Surrogate-model predictions

orthorhombic barium metaplumbate (110) with a trigonal MgO2H2(0001) overlayer by ML-estimated r2SCAN+rVV10 => ideal work of separation 0.7 J/m2
germanium dioxide (0001) (quartz type) with a beryllium(0001) overlayer by ML-estimated r2SCAN+rVV10 (remark: this method failed a lab check: a work of adhesion's change between two substrates) => ideal work of separation 0.3 J/m2
cubic indium antimonide (100) with an α-V3S(100) overlayer by ML-estimated r2SCAN+rVV10 (remark: this method failed a lab check: work of separation) => ideal work of separation 2.3 J/m2
tetragonal yttrium disilicide (103) with a hexagonal SrAg5(10-10) overlayer by ML-estimated r2SCAN+rVV10 => ideal work of separation 1.5 J/m2
Immm Sr2PdO3(001) on P63/mmc CaIn2P2(10-10) by ML-estimated r2SCAN+rVV10 => ideal work of separation 0.8 J/m2
Os(0001) on Ni2Si(101) (Co2Si structure) by ML-estimated r2SCAN+rVV10 (remark: this method has passed no lab check, and failed one on pairs that react) => ideal work of separation 4.8 J/m2
rock salt-type niobium nitride (110) with a gold(111) overlayer by ML-estimated r2SCAN+rVV10 (remark: this method has passed no lab check, and failed one on pairs that react) => ideal work of separation 2.7 J/m2
trirutile zinc antimonate (100) with a tetragonal tungsten disilicide (001) overlayer by ML-estimated r2SCAN+rVV10 (remark: this method failed a lab check: work of separation) => ideal work of separation 2.8 J/m2